Calculated results with some random noise added

## α-Al2O3, Ti atom occupying an Al site paired with Zn on the Al site
approximate HSE06 results
pair binding energy at total charge +2: -0.17 eV

## cubic GaAs, interstitial H beside a Ga atom occupying an As site
approximate HSE06 results
binding energy at E_F = mid-gap: 1.85 eV

## monoclinic HfO2, substitutional Sc on the Hf site and Ca on the Hf sublattice side by side
approximate HSE06 results
remark: the host may rearrange around Ca_Hf–Sc_Hf(-1); the host may rearrange around Ca_Hf(0)
binding energy of the -1 complex: 0.72 eV

## wurtzite GaN in P63mc, C_N-F_N pair
approximate HSE06 results
defect-pair binding energy for C_N(-1) + F_N(+2) → C_N–F_N(+1): 1.63 eV

## beta-SiC, V_Si defect paired with a vacancy on the Si sublattice at nearest-neighbour distance
approximate HSE06 results
remark: v_Si–v_Si(0) can rearrange into a lower defect; v_Si can rearrange into a lower defect
binding energy (positive if they attract) (between neutral defects): 0.89 eV

## silicon, Al_Si-Al_Si complex
approximate HSE06 results
binding energy associated with Al_Si(-1) + Al_Si(-1) + 2 h⁺ → Al_Si–Al_Si(0): 0.49 eV